Machine-learning estimates for known or invented materials (not simulated directly).

When ZnAu2Mg2 (P4/mbm, No. 127) is calculated with ML-r2SCAN meta-GGA, the Young's modulus is 66 GPa.
When C4H10Cl4HfS2 (P21) is calculated with ML-r²SCAN + SOC, the valence spin splitting is 2.74 meV.
When a-C8Co74N7Sr11 is calculated with ML-r2SCAN meta-GGA (remark: a learned potential made the glass), the mean coordination is 10.9.
When PtNiZn2Ta4 (P-3m1, No. 164) is calculated with ML-r2SCAN meta-GGA, the spin polarisation at Fermi level is 1 %.
We ran ML-r2SCAN meta-GGA on Cs2BiWO8As (Ibca, No. 73) and found that its isochoric specific heat at 298 K is 0.295 J/(g K).
When In3Ga2Sc3 (Immm, No. 71) is calculated with ML-r2SCAN meta-GGA, the states at the Fermi level is 0.476 per eV per atom.
We ran ML-r2SCAN meta-GGA on SbCu2Ga2 (I4/mmm, No. 139) and found that its lowest plasma frequency is 5.77 eV.
We ran ML-r²SCAN+rVV10 on lead fluoroiodide (Pnma, No. 62) and found that its estimated least direct gap is 2.96 eV.